Surrogate-model predictions

* Th(111) deposited on FeAl$_6$(001): surrogate r²SCAN+rVV10 work per unit area to separate the interface into two free surfaces 2.75 J/m2
* PtSe$_2$(0001) deposited on BaH$_2$(100): surrogate r²SCAN+rVV10 (remark: this method failed a lab check: work of separation) work per unit area to separate the interface into two free surfaces 0.53 J/m2
* Ni$_3$B(001) deposited on CdCl$_2$(0001): surrogate r²SCAN+rVV10 (remark: this method failed a lab check: work of separation) work per unit area to separate the interface into two free surfaces 0.43 J/m2
* VIr$_3$(111) deposited on hexagonal MoTe$_2$(0001): surrogate r²SCAN+rVV10 (remark: this method failed a lab check: work of separation) work per unit area to separate the interface into two free surfaces 1.47 J/m2
* Zr(0001)–BaO(110) (rock salt structure) interface: surrogate r²SCAN+rVV10 (remark: this method failed a lab check: a work of adhesion's change between two substrates) reversible work per unit area to separate the interface into two free surfaces 2.18 J/m2
* ScPd$_3$(111) deposited on PtF$_4$(100): surrogate r²SCAN+rVV10 (remark: this method failed a lab check: work of separation) work per unit area to separate the interface into two free surfaces 2.33 J/m2
* Tc(0001) deposited on BaNiF$_6$(10-10): surrogate r²SCAN+rVV10 (remark: this method failed a lab check: work of separation) work per unit area to separate the interface into two free surfaces 1.96 J/m2
* Pnma LaRhO3(001) on Pnma CaSnO3(100): surrogate r²SCAN+rVV10 work per unit area to separate the interface into two free surfaces 3.04 J/m2
* bcc W(100) deposited on Y$_3$Ge$_4$(001): surrogate r²SCAN+rVV10 work per unit area to separate the interface into two free surfaces 3.41 J/m2
* Zr$_3$O(0001) deposited on Pd$_2$Si(11-21): surrogate r²SCAN+rVV10 work per unit area to separate the interface into two free surfaces 3.93 J/m2
* NbIr$_3$(110) deposited on BaMoO$_3$(100): surrogate r²SCAN+rVV10 work per unit area to separate the interface into two free surfaces 3.17 J/m2
* Li(110) deposited on SrS(100): surrogate r²SCAN+rVV10 (remark: this method failed a lab check: work of separation) work per unit area to separate the interface into two free surfaces 0.49 J/m2